Machine-learning estimates, not calculations

surrogate r2SCAN+rVV10 gives Cmcm Nb2B3(010) on C2/m MgV2O6(001) (remark: this method failed a lab check: work of separation) a W_sep of 2.6 J m-2.